Estimates for ideal, clean interfaces

compound & method & remark & work of separation [J/m²] \\
\hline
Ti$_{2}$AlN(0001) on a Cs(110) substrate & estimated r2SCAN+rVV10 & - & 0.81 \\
hexagonal GaN(10$\bar{1}$0) on a RbI(100) substrate & estimated r2SCAN+rVV10 & - & 0.7 \\
Pnma NdBO3(100) on Pnma SrCaSi(001) & estimated r2SCAN+rVV10 & - & 1.45 \\
Ge$_{2}$As$_{2}$Te$_{5}$(0001) on a MgTi$_{2}$O$_{5}$(001) substrate & estimated r2SCAN+rVV10 & - & 0.35 \\
Ta$_{2}$Se(001) on a Nb$_{5}$Se$_{4}$(110) substrate & estimated r2SCAN+rVV10 & - & 0.61 \\
Nb$_{3}$B$_{4}$(101) on a ScTaO$_{4}$(110) substrate & estimated r2SCAN+rVV10 & this method failed a lab check: work of separation & 1.83 \\
NbRu(111) on a ZnGeN$_{2}$(010) substrate & estimated r2SCAN+rVV10 & this method failed a lab check: work of separation & 3.64 \\
Pbca ZnSb(001) on P-3m1 Mg3Nb6O11(10-10) & estimated r2SCAN+rVV10 & - & 1.26 \\
NaF(100) on a CaZnF$_{4}$(001) substrate & estimated r2SCAN+rVV10 & - & 0.56 \\
R-3m KErTe2(10-14) on P4/nmm PbClF(001) & estimated r2SCAN+rVV10 & - & 0.35 \\
AuSn(10$\bar{1}$0) on a Hf(0001) substrate & estimated r2SCAN+rVV10 & - & 3.04 \\
F-43m AlSb(110) on R-3m Ca2AsI(10-14) & estimated r2SCAN+rVV10 & - & 0.6 \\